Calculated results with some random noise added

formula, symmetry, system, functional, remark, result
HfO2, "Pca21, orthorhombic", complex of a Hf vacancy defect and an O vacancy defect, approximate DFT-HSE06, v_Hf–v_O(-4) may not be converged; v_Hf(-4) may not be converged; v_Hf can rearrange into a lower defect, association energy for Vac(Hf)[-4] + Vac(O)[0] → (Vac(Hf)–Vac(O))[-4] (isolated defects minus complex) 0.37 eV
alpha-quartz SiO2, P3221, Al on Si's site next to Sn on Si's site, approximate DFT-HSE06, -, charge-state transition level (0/-1) referenced to the VBM 1.77 eV
AlAs, F-43m, "Br migration by the interstitial mechanism, zinc-blende, charge -1", approximate DFT-HSE06, -, migration barrier in all three dimensions 1 eV
diamond-cubic Si, -, "S(i) diffusion, neutral charge state", approximate DFT-r2SCAN, -, migration barrier in all three dimensions 1.26 eV